Estimates, from a fitted model

For each compound: ML-estimated thermal conductivity [W/(m K)]; ML-estimated formation enthalpy [eV per atom]
sodium europium gallium arsenide (Na3Eu3GaAs4), 1.55 -1.0
cadmium manganese telluride (Cd0.52Mn0.48Te), 1.89 -0.50
Mn-Pt-Rh compound MnPtRh (F-43m), 41.5 -0.36
ZrZnGe, 18.1 -0.65
Ge0.06Sn0.94Te, 2.05 -0.30
AgH, 3.47 0.19
Li7As3O11, 4.64 -2.1
barium yttrium scandium oxide (Ba3YScO6) (R-3c), 1.30 -3.4
Cu3NbS3.95Se0.05, 3.86 -0.71
chalcopyrite magnesium germanium diarsenide, 8.3 -0.34
O0.75Hf0.25FeP (Pnma), 5.7 -1.3
Li2ZrS0.05Te0.95O6, 4.02 -2.4
aluminum ruthenium tantalum oxide (AlRuTaO6), 5.8 -2.5
sodium cadmium antimonide (NaCdSb), 1.12 -0.38
Eu0.2Sb1.8Te3, 0.95 -0.26
K4LiP5S14, 1.16 -0.80
cesium potassium mercury chloride (CsKHgCl4), 0.500 -1.7
Lu-Zr-Bi compound LuZrBi, 10.8 -0.67
zinc scandium lead sulfide (ZnSc4Pb2S9), 1.35 -1.6
La-Al-Pt compound LaAlPt, 9.4 -1.1
Cs2TbAgBr6, 0.346 -1.9
indium aluminum telluride (In0.672Al0.168Te), 0.72 -0.46
InHg4As4.28Br1.72, 0.61 -0.23
zinc beryllium selenide (Zn0.2Be0.8Se), 16.3 -0.9
barium calcium tin oxide (Ba0.69Ca0.31SnO3), 3.50 -2.6
Sc2ZnIn2Se7, 1.36 -1.2
cadmium germanide (Cd2Ge), 12.1 0.01
Ir0.87Co0.13O2 (P42/mnm), 63 -0.9
potassium thallium bromide (KTl2Br3) (R-3), 0.388 -1.2
SrZrF6 (strontium hexafluorozirconate), 2.17 -4.1
B3Cd4O10Tb, 2.18 -2.3
Ta4CuS8, 3.29 -1.1